# Output of a DFT surrogate for possibly hypothetical materials (not calculations)

With ML-r2SCAN, we obtain for crystalline MoVN₂ in contact with a-HfO₂, with 2 O/nm² at the interface (remark: a learned potential made the glass) a unrelaxed work of separation of 3.11 J/m². With ML-r2SCAN, we obtain for crystalline Ru₃Zr in contact with a-HfSiO₄, with 7 O/nm² at the interface (remark: a learned potential made the glass) a unrelaxed work of separation of 2.28 J/m².